Estimates, from a fitted model

Columns: ML-estimated energy gap [eV]; ML-estimated point of fusion [kelvins]; ML-estimated bulk modulus B [GPa]; ML-estimated thermal conductivity [W/(m K)]
CsAuS2 = 2.00 897 17.4 0.8
AgMg2AlS4 = 3.52 1447 64 1.4
Sr2Ni0.92Zn0.08TeO6 = 3.88 1862 142 2.6
Sr4VAsO (I4mm) = 0.73 1348 46.1 1.0
KAgSmNbO5 = 3.09 1557 98 1.2
Cu6SbTe5Cl = 0.70 938 47.2 0.78
CuAuS4 = 0.94 939 48.1 2.8
Zn0.3Hg3.7CdGa2Te8 = 0.81 937 35.7 0.67